Neural-network predictions for known or invented materials

Pb2AsO2(SeO3)2Cl(001) surface (P21, #4), from the bulk band edges; ML-r²SCAN; ionization potential 7.6 eV
Sr3PbNiO6 (R-3c); ML-r²SCAN+U+rVV10; bulk modulus 116 GPa
interface of β-In0.5Al0.5GaO3 with β-Al1.5In0.25Ga0.25O3, strained to β-Al1.25Ga0.75O3 (−201); an ML model of a dielectric-dependent hybrid with spin–orbit coupling (remark: this method failed a lab check); hole barrier from the first layer into the second 0.6 eV
AuCr3O8 (C2/c, #15); ML-r²SCAN+U; shear modulus 25 GPa
interface of Ga0.8125In0.1875As with Ga0.5In0.5P, strained to GaAs (001); ML-HSE06 with spin–orbit coupling (remark: this method failed a lab check); hole barrier from the first layer into the second 0.6 eV
AuAsO4 (Pnna); ML-r²SCANh; static dielectric constant 6.0
Mg2ZnSeS2 (Cmc21, #36), N replacing S; ML-r²SCAN with HSE06 band edges (remark: further charges may be stable); transition level above valence band (0/-1) 0.9 eV
SiTeSe glass (atomic ratio Si:Te:Se = 15:30:55); ML-HSE (remark: a learned potential made the glass); estimated gap without tail states 1.9 eV
interface of In0.5Ga0.5As0.9375Sb0.0625 with In0.5625Al0.4375As0.75Sb0.25, strained to GaSb (001); ML-HSE06 with spin–orbit coupling (remark: this method failed a lab check); hole barrier from the first layer into the second 0.2 eV
Na2Co(SO4)2·4H2O (P21/c); ML-r²SCAN+U; formation energy -1.5 eV per atom
Pb2BiVO6 (P21, #4); ML-r²SCAN; formation energy -1.8 eV per atom
YZr/a-HfO2 stack; ML-r²SCAN (remark: a learned potential made the glass; this method failed a lab check); effective work function 3.3 eV
Ti3O (R32, #155), neutral O vacancy defect, under oxygen-rich conditions; ML-r²SCAN; formation energy 6.3 eV
SrAg6In6 (Immm, #71); ML-HSE; estimated band gap 0.0 eV
ScZrCo (Cm, #8); ML-r²SCAN; shear modulus 35 GPa
Pa-3 CuS2(110) on F-43m GaAs(110); ML-r²SCAN+rVV10 (remark: this method failed a lab check); work of separation 1.0 J/m²